Estimates, from a fitted model

Columns: ML-estimated thermal conductivity [W/(m K)]; ML-estimated enthalpy of formation [eV/at.]
Sr0.95Ba0.05SeO3 | 1.54, -2.16
Pr4TcBr13 | 0.56, -1.96
NiAs3 (Im-3) | 16.1, -0.20
NbGeB | 23.4, -0.59
Na9TbTe6 | 1.09, -1.15
Sc2Ru | 26.8, -0.49
Ta3Si | 12.5, -0.35
Hf3S10Sn4 | 1.19, -1.17